Crystal  Space group  Method  Remark  Result
1L ZrSe2 on a TaSe2 electrode  -  ML-r²SCAN+rVV10 with HSE06 band edges  this method failed a lab check  electron barrier 0.64 eV
nickel aluminum niobium oxide NiAlNbO3  P21/m, monoclinic  ML-DFT (r2SCAN)  -  plasma frequency 1.49 eV
scandium tin arsenide ScSn2As  P4/mmm, tetragonal  ML-r²SCAN+rVV10  -  plasma frequency 6.74 eV
amorphous SiO2/HfO2 with an oxide layer of 50% Ge and 50% Sr, at 10.9×10¹⁴ cations/cm²  -  ML-DFT (r2SCAN)  a learned potential made the glass; this method failed a lab check; the HfO2 is largely crystalline  threshold shift -0.633 V